Learned estimates of DFT results (not first-principles results):

## GaAs/InAs on Al0.625Ga0.375P(001)
ML-HSE06 + SOC results
remark: this method failed a lab check
valence band lineup (GaAs measured from InAs): -0.36 eV

## crystalline Ti$_{3}$WN$_{4}$ electrode on amorphous Al$_{2}$O$_{3}$
ML-DFT (r2SCAN) results
remark: a learned potential made the glass; this method failed a lab check
metal gate effective work function: 3.42 eV

## amorphous Si80Y16La4 oxide
ML-DFT (r2SCAN) results
remark: a learned potential made the glass
estimated band gap including tail states: 4.72 eV

## CsP$_{2}$F$_{5}$ (R$\bar{3}$)
ML-r2SCAN and r2SCAN+rVV10 results
static relative permittivity: 4.48

## CaIrGe (P6$_{3}$/mmc), Ca vacancy (V$_{\mathrm{Ca}}$) diffusion, path: the easiest
ML-r2SCAN on a learned potential's paths results
E$_{m}$: 1.16 eV

## amorphous Co64B20Si16
ML-DFT (r2SCAN) results
remark: a learned potential made the glass; the modulus is about 15% above a fully relaxed glass's
Young's modulus: 195 GPa

## LiMnP$_{3}$O$_{9}$ (P2$_{1}$2$_{1}$2$_{1}$), Gd incorporated on the Mn sublattice, in the growth that favours it most
ML-r2SCAN with HSE06 band edges results
remark: further charges may be stable
formation energy ΔE$_{f}$ with the Fermi level at the center of the bandgap: 1.44 eV

## β-Al$_{0.75}$In$_{0.5}$Ga$_{0.75}$O$_{3}$/β-AlIn$_{0.5}$Ga$_{0.5}$O$_{3}$ interface on β-Al$_{0.25}$In$_{0.25}$Ga$_{1.5}$O$_{3}$($\bar{2}$01)
an ML model of a dielectric-dependent hybrid + SOC results
remark: this method failed a lab check
valence band lineup (β-Al$_{0.75}$In$_{0.5}$Ga$_{0.75}$O$_{3}$ measured from β-AlIn$_{0.5}$Ga$_{0.5}$O$_{3}$): 0.07 eV

## hexagonal Sr(10$\bar{1}$1)/tetragonal BaZrN$_{2}$(001) junction
ML-r2SCAN+rVV10 results
remark: this method failed a lab check
W$_{sep}$: 0.72 J/m²

## amorphous SiO2/HfO2 with an oxide layer of 75% Y and 25% Po
ML-DFT (r2SCAN) results
remark: a learned potential made the glass; this method failed a lab check; the HfO2 is largely crystalline
Vth change: -0.684 V

## β-Al$_{1.25}$In$_{0.25}$Ga$_{0.5}$O$_{3}$/β-(Al$_{0.375}$Ga$_{0.625}$)$_{2}$O$_{3}$ interface on β-Ga$_{2}$O$_{3}$(001)
an ML model of a dielectric-dependent hybrid + SOC results
remark: this method failed a lab check
valence band lineup (β-Al$_{1.25}$In$_{0.25}$Ga$_{0.5}$O$_{3}$ measured from β-Al$_{0.75}$Ga$_{1.25}$O$_{3}$): -0.16 eV

## a-Ge$_{0.07}$Sb$_{0.49}$Te$_{0.44}$
ML-r2SCAN+rVV10 results
remark: a learned potential made the glass
mass density (ρ): 5.92 g/cm^3

## TiPt$_{4}$Sn (C2/m)
ML-DFT (r2SCAN) results
intraband plasma frequency: 4.14 eV

## bilayer AgS2I
ML-r2SCAN+rVV10 results
remark: this method failed a lab check
work of separation W$_{sep}$: 0.273 J/m²

## Sr$_{3}$BiO (Pm$\bar{3}$m)
ML-DFT (r2SCAN) results
heat of formation: -1.65 eV/atom

## Hf$_{3}$TaZn$_{8}$W$_{4}$O$_{24}$ (P$\bar{1}$)
ML-r2SCAN+U results
conduction-band effective mass: 2.71 m0